The following values are all machine-learning estimates of the named functional's results, rather than calculations or measurements. Some random noise has been added.

Result for the Bi2SV cluster in Si (Fd-3m) (remark: all defects neutral), ML-estimated HSE06 level, total vacancy-dopant binding energy: about 6.86 eV.
As for a single Si2InV defect in Ge, the total binding energy (fully separated minus clustered, neutral charge states throughout) with ML-estimated HSE06 comes out at 1.46 eV.
[ML-estimated r2SCAN] The interface segregation energy (referenced to the dopant inside the semiconductor, negative if the best interface site attracts it) for PdSn3 on SiGe(001) with a substitutional Te atom at the interface (remark: an idealized interface) is about -2.0 eV.
If you need the neutral-interstitial binding energy for the complex formed when one Cl atom in an interstitial position joins a complex of one vacancy and four B on adjoining lattice sites in Ge (Fd-3m), ML-estimated HSE06 gives 4.6 eV.
Note on Ni(111) deposited over 6.1e14 atoms/cm² of O on BaF2(111) (fluorite structure) (remark: this method failed a lab check: a work of adhesion's change between two substrates): work of separation (relaxed separated slabs minus the joined interface, per unit area, with the impurity on its preferred side) with ML-estimated r2SCAN+rVV10 is 0.53 J/m2.
